However they are worded, all statements below give machine-learned estimates of the named method's results, not calculations or measurements. Some random noise has been added.

Property: defect-pair binding energy (all species neutral, positive for attraction); system: substitutional F on the As site in the first coordination shell of Pd at an interstitial site in In0.5Ga0.5As, with In and Ga in alternate (001) planes (the real alloy is mostly random); estimated HSE06 value: 1.6 eV.
The entry for θ-Al2O3 with one Zr atom in place of a host Al atom sitting right next to a single La atom replacing Al records the estimated HSE06 neutral-pair binding energy (positive when the pair is more stable than its separate neutral parts) as 0.5 eV.
For a system consisting of a single Si atom replacing As as a nearest neighbour of Pd at an interstitial site in zinc-blende BAs (remark: all defects neutral), the estimated HSE06 defect-pair binding energy is 2.2 eV.
What does estimated HSE06 give for the neutral binding energy (referenced to the two isolated neutral defects, positive if pairing is favoured) of one La atom in place of a host Ga atom with one Hf atom in an interstitial position as its nearest neighbour in crystalline InGaZnO4, with Ga and Zn ordered in rows? 0.4 eV.
As for the 1NN complex of the Fe interstitial with substitutional Sb on the O site in β-Ga2O3, the binding energy (energy released when two neutral defects form a neutral pair) with estimated HSE06 comes out at 1.1 eV.
Going by estimated HSE06, the pairwise binding energy for the first-neighbour pair formed by one Nb atom in place of a host Ce atom and one N atom in an interstitial position in CeO2 (Fm-3m) (remark: all defects neutral) should be 2.8 eV.
The estimated HSE06 result for the association energy (energy released on pairing, with all species neutral) of bulk 2H-WS2 containing the Zn-on-W substitution and F at a site normally held by S as nearest neighbours is about 2.1 eV.
The estimated HSE06 number for the binding energy (cost of moving the two defects far apart, all species neutral) of Br at a site normally held by O paired with an empty Ge lattice site at nearest-neighbour distance in rutile GeO2 is 7.5 eV.
What does estimated HSE06 give for the defect-pair binding energy of the W_i defect directly beside one Ru atom in an interstitial position in LaAlO3 (remark: all defects neutral)? 1.3 eV.
